Machine-learning estimates, not calculations

With surrogate r2SCAN+rVV10, we obtain for cubic PdAs2(110) deposited on cubic ZrRh3(100) a work per unit area to separate the interface into two free surfaces of 3.5 J m⁻².
With surrogate r2SCAN+rVV10, we obtain for rhombohedral LaCuO2(01-12) deposited on tetragonal K2MgH4(001) a work per unit area to separate the interface into two free surfaces of 0.6 J m⁻².
Calculations on Fd-3m Bi2Sn2O7(110) on R-3m KPrO2(10-14) with surrogate r2SCAN+rVV10 yield a work per unit area to separate the interface into two free surfaces of 1.1 J m⁻².
Calculations on Ni(111) on V-ended V3Si(001) (A15 structure) with surrogate r2SCAN+rVV10 (remark: this method has passed no lab check, and failed one on pairs that react) yield a reversible work per unit area to separate the interface into two free surfaces of 4.3 J m⁻².
With surrogate r2SCAN+rVV10, we obtain for cubic Ta(110) deposited on monoclinic Lu2WO6(001) (remark: this method failed a lab check: work of separation) a work per unit area to separate the interface into two free surfaces of 2.8 J m⁻².
Calculations on orthorhombic Co2Si(001) deposited on hexagonal WB2(10-12) with surrogate r2SCAN+rVV10 yield a work per unit area to separate the interface into two free surfaces of 3.9 J m⁻².
Calculations on a Pd(111) coating on ScPO4(100) with surrogate r2SCAN+rVV10 (remark: this method failed a lab check: a work of adhesion's change between two substrates) yield a reversible work per unit area to separate the interface into two free surfaces of 0.8 J m⁻².
Calculations on cubic LuMg(100) deposited on rhombohedral SrSn2As2(0001) with surrogate r2SCAN+rVV10 yield a work per unit area to separate the interface into two free surfaces of 1.8 J m⁻².
Calculations on cubic Cr(100) deposited on cubic BaF2(110) with surrogate r2SCAN+rVV10 (remark: this method failed a lab check: work of separation) yield a work per unit area to separate the interface into two free surfaces of 0.7 J m⁻².
With surrogate r2SCAN+rVV10, we obtain for cubic CoSi(100) deposited on hexagonal Ru2B3(10-10) a work per unit area to separate the interface into two free surfaces of 3.9 J m⁻².
With surrogate r2SCAN+rVV10, we obtain for P6/mmm HfB2(10-11) on P6222 NbSi2(0001) a work per unit area to separate the interface into two free surfaces of 3.6 J m⁻².
Calculations on trigonal Te(10-10) deposited on monoclinic HfS3(001) with surrogate r2SCAN+rVV10 yield a work per unit area to separate the interface into two free surfaces of 0.3 J m⁻².
Calculations on Pd(001) on LaAlO3(11−20) (rhombohedral perovskite structure) with surrogate r2SCAN+rVV10 (remark: this method failed a lab check: a work of adhesion's change between two substrates) yield a reversible work per unit area to separate the interface into two free surfaces of 1.4 J m⁻².
Calculations on cubic PrHg(110) deposited on trigonal TiTe2(0001) with surrogate r2SCAN+rVV10 yield a work per unit area to separate the interface into two free surfaces of 1.3 J m⁻².
Calculations on R-3m Sr3V2O8(01-12) on Fm-3m ZrO2(111) with surrogate r2SCAN+rVV10 yield a work per unit area to separate the interface into two free surfaces of 0.9 J m⁻².
Calculations on cubic YRh2(100) deposited on cubic Pd3Sn(100) with surrogate r2SCAN+rVV10 yield a work per unit area to separate the interface into two free surfaces of 3.6 J m⁻².
Calculations on tetragonal TaO2(100) deposited on hexagonal CoSn(20-21) with surrogate r2SCAN+rVV10 yield a work per unit area to separate the interface into two free surfaces of 1.4 J m⁻².
With surrogate r2SCAN+rVV10, we obtain for hexagonal ZrB2(10-11) deposited on trigonal SrMg2N2(0001) (remark: this method failed a lab check: work of separation) a work per unit area to separate the interface into two free surfaces of 1.4 J m⁻².
With surrogate r2SCAN+rVV10, we obtain for I4/mcm Co2B(110) on Fm-3m HoTe(100) a work per unit area to separate the interface into two free surfaces of 2.5 J m⁻².
With surrogate r2SCAN+rVV10, we obtain for Fe(110) on SrMoO4(112) (scheelite structure) (remark: this method failed a lab check: a work of adhesion's change between two substrates) a reversible work per unit area to separate the interface into two free surfaces of 1.2 J m⁻².
With surrogate r2SCAN+rVV10, we obtain for cubic PdAs2(111) deposited on hexagonal Y5Ge3(0001) a work per unit area to separate the interface into two free surfaces of 3 J m⁻².
Calculations on cubic TaC(100) deposited on cubic ScPd3(110) with surrogate r2SCAN+rVV10 yield a work per unit area to separate the interface into two free surfaces of 2.6 J m⁻².
With surrogate r2SCAN+rVV10, we obtain for tetragonal CoF2(100) deposited on trigonal CaI2(0001) a work per unit area to separate the interface into two free surfaces of 0.2 J m⁻².
Calculations on R-3 Mo3Te4(11-20) on P63/mmc CuS(0001) with surrogate r2SCAN+rVV10 yield a work per unit area to separate the interface into two free surfaces of 0.6 J m⁻².
With surrogate r2SCAN+rVV10, we obtain for hexagonal Ru(10-10) deposited on hexagonal NbAu2(10-11) a work per unit area to separate the interface into two free surfaces of 4.5 J m⁻².
Calculations on orthorhombic YGe(111) deposited on cubic NdTe(100) with surrogate r2SCAN+rVV10 yield a work per unit area to separate the interface into two free surfaces of 1.2 J m⁻².
With surrogate r2SCAN+rVV10, we obtain for cubic FeCo(110) deposited on tetragonal SnO2(100) (remark: this method failed a lab check: work of separation) a work per unit area to separate the interface into two free surfaces of 2.7 J m⁻².
Calculations on a TiAl(101) coating on Y-terminated YB2(11−21) with surrogate r2SCAN+rVV10 (remark: this method has passed no lab check, and failed one on pairs that react) yield a reversible work per unit area to separate the interface into two free surfaces of 1.9 J m⁻².
Calculations on a Co(0001) coating on B-terminated Ta2B(001) with surrogate r2SCAN+rVV10 (remark: this method has passed no lab check, and failed one on pairs that react) yield a reversible work per unit area to separate the interface into two free surfaces of 4.8 J m⁻².
With surrogate r2SCAN+rVV10, we obtain for cubic Co2FeAl(110) deposited on trigonal Mg3Sb2(0001) (remark: this method failed a lab check: work of separation) a work per unit area to separate the interface into two free surfaces of 1.7 J m⁻².
Calculations on P21212 Pd7Se4(010) on Fm-3m Ir(111) with surrogate r2SCAN+rVV10 yield a work per unit area to separate the interface into two free surfaces of 2.8 J m⁻².
Calculations on cubic BeTe(110) deposited on rhombohedral B(11-20) with surrogate r2SCAN+rVV10 yield a work per unit area to separate the interface into two free surfaces of 1.2 J m⁻².